# Approximate values from a learned model (not first-principles results)

compound, space group, case, method, remark, result
Sr3NpAlIn2O10, P-1, "V_O migration, ion charge: -2, path: the easiest", ML-r²SCAN on a learned potential's paths, -, migration barrier Em 0.7 eV
F-43m CdS(110) on Cmc21 Rb2S3(010), -, -, ML-r²SCAN+rVV10 with HSE06 band edges, -, valence band offset (film relative to the substrate) -0.7 eV
bilayer FePSe3, -, -, ML-r²SCAN+rVV10, this method failed a lab check, reversible work of separation per unit interface area 0.28 J/m2
film of Sn (100) on ZrO2-terminated BaZrO3 (001) (cubic perovskite structure), -, -, ML-r²SCAN+rVV10, this method failed a lab check, interfacial cleavage energy 0.7 J/m2
Sr7Ni8ZnO16, Cm, -, ML-r²SCAN+U, -, estimated energy gap 2.0 eV
AlLu on amorphous ZrO2, -, -, ML-r²SCAN, a learned potential made the glass, unrelaxed work of separation 3.7 J/m2
film of Cu (111) on LiCl (001) (rock salt structure), -, -, ML-r²SCAN+rVV10, this method failed a lab check, interfacial cleavage energy 0.4 J/m2
ZrRhIr2, P4/mmm, -, ML-r²SCAN+rVV10, -, estimated energy gap 0.0 eV